WV2B2 (P4/mbm) by ML-r2SCAN meta-GGA -> CIE L* 78.3
Sr3Ca3Sb4P6Au2 (P4mm) by ML-r2SCAN+rVV10 -> CIE L* 68.1
La6Au5Ga (Immm) by ML-r2SCAN meta-GGA -> CIE L* 82.8
Ti8NiAs10Ir3 (P4/mmm) by ML-r2SCAN meta-GGA -> CIE L* 76.8
Nb12Ni5Pd9Pt6 (P4/nmm) by ML-r2SCAN meta-GGA -> CIE L* 80.8
LaPd2Ga2 (I4/mmm) by ML-r2SCAN meta-GGA -> CIE L* 80.0
Ac5Rh2 (C2/c) by ML-r2SCAN meta-GGA -> CIE L* 79.6
Ta2Ga9Zn (P4/mmm) by ML-r2SCAN meta-GGA -> CIE L* 84.2
La2PtCd2 (P4/mbm) by ML-r2SCAN meta-GGA -> CIE L* 78.3
Fe15Si7Ge8 (I4cm) by ML-r2SCAN meta-GGA -> CIE L* 75.6
Ca2PtNi (P4/mmm) by ML-r2SCAN meta-GGA -> CIE L* 84.7
La6O5Al (Immm) by ML-r2SCAN meta-GGA -> CIE L* 77.4
SrMn4Pt5 (I-4m2) by ML-r2SCAN meta-GGA -> CIE L* 78.8
Zr3Sc6Ta3Ge4N10 (R3m) by ML-r2SCAN meta-GGA -> CIE L* 75.3
Ta12In3Bi (Pmmm) by ML-r2SCAN meta-GGA -> CIE L* 78.8
Sr3ZnAl3Ge2 (P-62m) by ML-r2SCAN meta-GGA -> CIE L* 81.6
Au3Ag7Pd2 (I4/mmm) by ML-r2SCAN meta-GGA -> CIE L* 83.8
PdPt2Ga2 (C2/m) by ML-r2SCAN meta-GGA -> CIE L* 79.0
LaTl5Sb6 (Cmmm) by ML-r2SCAN+rVV10 -> CIE L* 85.3
BaAg6Ho (C2/m) by ML-r2SCAN meta-GGA -> CIE L* 82.5
Ni3Te2Se4 (C2/m) by ML-r2SCAN meta-GGA -> CIE L* 81.8
Y3Zn2Al2 (C2/m) by ML-r2SCAN meta-GGA -> CIE L* 76.2
Zn5In6Ni5 (Fmm2) by ML-r2SCAN meta-GGA -> CIE L* 82.2
C8H6Br2I3S6 (Cmcm) by ML-r2SCAN+rVV10 -> CIE L* 46.4